These notes report only estimates from a machine-learned model of what the named methods would give, not calculations or measurements. Some random noise has been added.

We consider an interface holding a sheet density of 7.4e14 Cl atoms per cm² between Cu(111) and Mo2N(001) (anti-anatase structure) (remark: this method has passed no lab check, and failed one on pairs that react), for which the estimated r2SCAN+rVV10 relaxed separation work is 0.8 J/m².
For the binding energy (separated minus paired, all defects neutral) of Ru substituting for Si and substitutional Se on the Si site on neighbouring sites in silicon, estimated HSE06 yields 2.1 eV.
In the estimated r2SCAN+rVV10 description of a layer of Fe(110) on a substrate of NaCl(110) (rock salt structure) with 3.0e14 F atoms per square centimetre sandwiched between them (remark: this method failed a lab check: a work of adhesion's change between two substrates), the relaxed separation work is 0.9 J/m2.
With exchange and correlation described by estimated r2SCAN, the work of separation (relaxed separated slabs minus the joined interface, per unit area, with the impurity on its preferred side) for YF3(010) (β-YF3 structure) coated with La(001), with 6.0 Cl atoms per square nanometre at the boundary (remark: not checked against measurements) is about 0.4 J/m2.
